Estimated by a model fitted to DFT

[ML-predicted HSE06] zinc-blende SiC, extra, interstitial Li atom beside a Co interstitial (remark: shallow levels aren't counted): thermodynamic charge transition level (+3/+2) from the valence band = 0.17 eV
[estimated HSE06] monoclinic HfO2 (space group P21/c), Nb on Hf's site next to P on Hf's site: binding energy (positive if they attract) (Nb_Hf(0) + P_Hf(-1) → Nb_Hf–P_Hf(-1)) = 0.21 eV